compound; space group; system; method; defect formation enthalpy ΔH_f [eV]
NdSc₇Hf₈N₁₆; R3̄m; neutral vacancy on the N sublattice, N-rich limit; ML-DFT-r2SCAN; 4.00
ScZr₄S₈; R3̄m; neutral vacancy on the S sublattice, S-rich limit; ML-DFT-r2SCAN; 3.98
Sr₄Ir₃O₁₀; Cmce; neutral vacancy on the Sr sublattice, Sr-rich limit; ML-DFT-r2SCAN; 6.07
MgPa₂O₆; P4₂/mnm; neutral vacancy on the Pa sublattice, Pa-rich limit; ML-DFT-r2SCAN; 16.18
LaPdBi₂; Cmcm; neutral vacancy on the La sublattice, La-rich limit; ML-DFT-r2SCAN; 3.60
Sr2AgIn3Al4; P-4m2; neutral Sr vacancy, Sr-rich; ML-DFT-r2SCAN; 2.91
SbAsO3; P21/c; neutral Sb vacancy, Sb-rich; ML-r2SCAN+rVV10; 4.70
La₃ScRh₈; R3m; neutral vacancy on the La sublattice, La-rich limit; ML-DFT-r2SCAN; 2.88
BaGe₂O₃; P3̄m1; neutral vacancy on the O sublattice, O-rich limit; ML-DFT-r2SCAN; 4.15
MnSe; Fm-3m; neutral Mn vacancy, Mn-rich; ML-r2SCAN+U+rVV10; 2.12
GdCa₇O₁₂; Im3̄; neutral vacancy on the O sublattice, O-rich limit; ML-DFT-r2SCAN; 0.13
LaMn2Ge2; I4/mmm; neutral Mn vacancy, Mn-rich; ML-DFT-r2SCAN; 1.32
TaTeO₅; P1; neutral vacancy on the Ta sublattice, Ta-rich limit; ML-DFT-r2SCAN; 14.53
K₃LiU₃S₈; R3̄m; neutral vacancy on the Li sublattice, Li-rich limit; ML-r2SCAN+rVV10; 2.72
Ra₂YUO₆; I4/m; neutral vacancy on the O sublattice, O-rich limit; ML-DFT-r2SCAN; 6.28
Bi₂S₃; P4̄2₁c; neutral vacancy on the Bi sublattice, Bi-rich limit; ML-DFT-r2SCAN; 2.62
cubic Sr₂MgWO₆; -; neutral vacancy on the O sublattice, O-rich limit; ML-DFT-r2SCAN; 6.19
Fe₅Si₃; I4/mcm; neutral vacancy on the Fe sublattice, Fe-rich limit; ML-DFT-r2SCAN; 0.91
Pt₃Si; Pnma; neutral vacancy on the Pt sublattice, Pt-rich limit; ML-DFT-r2SCAN; 0.64
SrZn₃Se₄; P4̄3m; neutral vacancy on the Sr sublattice, Sr-rich limit; ML-DFT-r2SCAN; 5.22
In₂Mo₄C₃; P6̄m2; neutral vacancy on the In sublattice, In-rich limit; ML-DFT-r2SCAN; 0.61
YPd₃Si₂; P6/mmm; neutral vacancy on the Si sublattice, Si-rich limit; ML-DFT-r2SCAN; 0.74
NiPd₂Sn₄; P4/mmm; neutral vacancy on the Pd sublattice, Pd-rich limit; ML-DFT-r2SCAN; 1.35
Mg₃Cu₄; I4/mmm; neutral vacancy on the Mg sublattice, Mg-rich limit; ML-DFT-r2SCAN; 1.16